Machine-learning estimates, not calculations

With surrogate r²SCAN+rVV10, we obtain for a film of Pm3̄m PdCu₃(100) on C2/m Hf₂Te(001) a separation work of 2.14 J/m².

With surrogate r²SCAN+rVV10, we obtain for a film of P2₁/m ZrS₃(001) on F4̄3m TaRuSb(110) a separation work of 1.51 J/m².

With surrogate r²SCAN+rVV10, we obtain for I4/mcm W5Si3(101) on R-3c GaF3(01-12) (remark: this method failed a lab check: work of separation) a separation work of 1.25 J/m².

With surrogate r²SCAN+rVV10, we obtain for P4/mmm CoPt(001) on Fm-3m ScSb(100) a separation work of 2.82 J/m².